Machine-learning estimates for known or invented materials (not first-principles results)

monoclinic ordered Mg0.8Zn0.2O (space group C2/m), titanium substitutional on magnesium (Ti_Mg)
functional: ML-HSE06
remark: further charges may be stable
(+/0) thermodynamic transition level above the valence band edge: 4.27 eV

orthorhombic SrGeN2 (space group P212121), hafnium substitutional on germanium (Hf_Ge)
functional: ML-r²SCAN+rVV10 with HSE06 band edges
remark: further charges may be stable
(+/0) thermodynamic transition level above the valence band edge: 0.32 eV

orthorhombic MgF2 (magnesium difluoride) (space group Pbcn), sulfur substitutional on fluorine (S_F)
functional: ML-r²SCAN with HSE06 band edges
remark: further charges may be stable
(+/0) thermodynamic transition level above the valence band edge: 3.61 eV

trigonal TlPt2Se3 (space group P-3m1), hafnium substitutional on selenium (Hf_Se)
functional: ML-r²SCAN with HSE06 band edges
remark: further charges may be stable
(+/0) thermodynamic transition level above the valence band edge: 0.47 eV

hexagonal AgAlO2 (silver aluminium oxide) (space group P63/mmc), nitrogen substitutional on oxygen (N_O)
functional: ML-HSE06
remark: further charges may be stable
(+/0) thermodynamic transition level above the valence band edge: 0.15 eV

As4 Ca3 Cu2 Zn2 (space group P-3m1, no. 164), substitutional Tb impurity at the Cu site
functional: ML-r²SCAN with HSE06 band edges
remark: further charges may be stable; 4f levels left out
(+/0) thermodynamic transition level above the valence band edge: 0.49 eV

triclinic Mg3Sc6Te13Mo2Se3 (space group P-1), vacancy on the tellurium sublattice (V_Te)
functional: ML-r²SCAN+rVV10 with HSE06 band edges
remark: further charges may be stable
(+/0) thermodynamic transition level above the valence band edge: 0.64 eV

rhombohedral Lu6WO12 (space group R-3), zirconium substitutional on lutetium (Zr_Lu)
functional: ML-HSE06
remark: further charges may be stable
(+/0) thermodynamic transition level above the valence band edge: 3.35 eV

monoclinic AgFeW2O8 (space group P2/c), tungsten-on-iron antisite defect (W_Fe)
functional: ML-DD-RSH-CAM
remark: further charges may be stable
(+/0) thermodynamic transition level above the valence band edge: 2.84 eV

Hf2N2S (space group P-3m1), F on S's site
functional: ML-HSE06
remark: further charges may be stable
(+/0) thermodynamic transition level above the valence band edge: 1.76 eV

tetragonal La2MoO6 (space group I41/acd), fluorine substitutional on oxygen (F_O)
functional: ML-HSE06
remark: further charges may be stable
(+/0) thermodynamic transition level above the valence band edge: 3.14 eV

trigonal BaSr2MgSi2O8 (space group P-3m1), nitrogen substitutional on oxygen (N_O)
functional: ML-HSE06
remark: further charges may be stable
(+/0) thermodynamic transition level above the valence band edge: 1.24 eV

Na3NbO4 (space group C2/c), Nb on Na's site
functional: ML-r²SCAN with HSE06 band edges
remark: further charges may be stable
(+/0) thermodynamic transition level above the valence band edge: 4.44 eV

cubic SrO (strontium monoxide) (space group Fm-3m), vacancy on the oxygen sublattice (V_O)
functional: ML-HSE06
remark: further charges may be stable
(+/0) thermodynamic transition level above the valence band edge: 3.90 eV

triclinic NiSi3P2 (space group P1), vacancy on the phosphorus sublattice (V_P)
functional: ML-HSE06
remark: further charges may be stable
(+/0) thermodynamic transition level above the valence band edge: 0.26 eV

triclinic AlVO4 (aluminium orthovanadate) (space group P-1), magnesium substitutional on aluminum (Mg_Al)
functional: ML-DD-RSH-CAM
remark: further charges may be stable
(+/0) thermodynamic transition level above the valence band edge: 1.13 eV

monoclinic PdSe2O5 (space group C2/c), chlorine substitutional on oxygen (Cl_O)
functional: ML-HSE06
remark: further charges may be stable
(+/0) thermodynamic transition level above the valence band edge: 1.91 eV

orthorhombic Y6MnWSe8S5 (space group Pmm2), fluorine substitutional on selenium (F_Se)
functional: ML-r²SCAN+rVV10 with HSE06 band edges
remark: further charges may be stable
(+/0) thermodynamic transition level above the valence band edge: 1.13 eV

tetragonal ordered SrSe0.2S0.8 (space group I4/mmm), selenium self-interstitial (Se_i)
functional: ML-r²SCAN with HSE06 band edges
remark: further charges may be stable
(+/0) thermodynamic transition level above the valence band edge: 0.49 eV

BiCuW2O8 (space group P-1), O vacancy
functional: ML-r²SCAN with HSE06 band edges
remark: further charges may be stable
(+/0) thermodynamic transition level above the valence band edge: 1.20 eV

triclinic ordered BeSn0.5Ge0.5Sb2 (space group P1), beryllium-on-germanium antisite defect (Be_Ge)
functional: ML-r²SCAN with HSE06 band edges
remark: further charges may be stable
(+/0) thermodynamic transition level above the valence band edge: 0.01 eV

tetragonal CdAs2 (cadmium diarsenide) (space group I4122), hydrogen at an interstitial site (H_i)
functional: ML-r²SCAN+rVV10 with HSE06 band edges
remark: further charges may be stable
(+/0) thermodynamic transition level above the valence band edge: 0.92 eV

monoclinic MgAl2TeO6 (space group C2/c), vacancy on the magnesium sublattice (V_Mg)
functional: ML-HSE06
remark: further charges may be stable
(+/0) thermodynamic transition level above the valence band edge: 0.62 eV

MgCdZnAs2 (space group I41/acd), Zn on Mg's site
functional: ML-HSE06
remark: further charges may be stable
(+/0) thermodynamic transition level above the valence band edge: 0.01 eV